A fitted model's guesses for possibly hypothetical materials.

With ML-r2SCAN+rVV10, we obtain for the (100) surface of K2BiSbO4 (C2) an ionization potential (IP) of 4.28 eV.

Calculations on the (01-1) surface of LiBiSiS4 (P1) with ML-r2SCAN+rVV10 yield an ionization potential (IP) of 6.08 eV.